The numbers that follow are not calculations or measurements: all are machine-learned estimates of what the specified method would give. Some random noise has been added.

Based on ML-predicted HSE06, the total vacancy-dopant binding energy for a vacancy with two Zn and one Ga on neighbouring lattice sites in silicon (remark: all defects neutral) is estimated at 5.39 eV.
The ML-predicted HSE06 pair stabilization energy (energy saved by combining two neutral defects into a neutral complex) for Sc at an interstitial site next to one P atom in place of a host O atom in Sc2O3 (Ia-3) is 3.7 eV.
Within ML-predicted HSE06, the neutral binding energy (referenced to the two isolated neutral defects, positive if pairing is favoured) for the first-neighbour pair formed by an extra Au atom on the monolayer and the F adatom in monolayer WSe2 comes to 3.4 eV.
Q: What is the ML-predicted HSE06 association energy (energy released on pairing, with all species neutral) for the nearest-neighbour configuration of the Co interstitial and substitutional Ta on the Zn site in ZnSe (F-43m)? A: 2.76 eV.
Estimated defect-pair binding energy (all species neutral, positive for attraction) for a defect pair in ZrSiO4 (I41/amd) with the Se-on-O substitution next to F substituting for O (ML-predicted HSE06): about 0.0 eV.
The ML-predicted r2SCAN+rVV10 data give the relaxed separation work for the Hf(0001)/HfO2(111) (baddeleyite structure) boundary decorated with 7.5 atoms of Cl per square nanometre (remark: this method failed a lab check: a work of adhesion's change between two substrates) as 0.4 J/m2.
We report the ML-predicted r2SCAN relaxed separation work (lower of the values for leaving the impurity on the film or on the substrate) for the Nb(110)/tetragonal zirconia-type ZrO2(101) interface after the addition of 4.4 atoms of F per square nanometre (remark: not checked against measurements) as 0.9 J/m2.
The neutral-pair binding energy for a pair of adjacent defects in bulk 2H-MoS2 comprising Ti at a site normally held by Mo and substitutional Se on the S site, according to ML-predicted HSE06, is about -0.3 eV.
Density functional theory with ML-predicted HSE06 puts the pairing energy (isolated neutral defects minus neutral pair, positive if bound) for the Ti_i defect immediately neighbouring an interstitial Fe atom in Si2N2O (Cmc21) at 2.8 eV.
Based on ML-predicted r2SCAN, the interface segregation energy for substitutional N on the Si site in the interfacial region of TiPt3 (relaxed from COD 1539263)/Si(110) (remark: an idealized interface) is estimated at -2.6 eV.
Note on a film of Sc(0001) on spinel-type MgAl2O4(001) with Mg at a dose of 1.1e15 cm^-2 at the interface (remark: this method failed a lab check: a work of adhesion's change between two substrates): interfacial work of separation (both surfaces relaxed, impurity retained by the one that binds it more strongly) with ML-predicted r2SCAN+rVV10 is 0.3 J/m².
